Machine-learning estimates, not calculations

formula, method, remark, interfacial work of separation [J/m^2]
hexagonal Tc (10-11)/orthorhombic ZrSi (010), ML-r2SCAN+rVV10, -, 5
hexagonal Zn (10-10)/trigonal SrMg2N2 (0001), ML-r2SCAN+rVV10, this method failed a lab check: work of separation, 1.1
CrB-type NiB (010)/orthorhombic PtGeSe (010), ML-r2SCAN+rVV10, this method failed a lab check: work of separation, 1.4
cubic Rb2O (111)/rhombohedral RbHoS2 (0001), ML-r2SCAN+rVV10, -, 0.6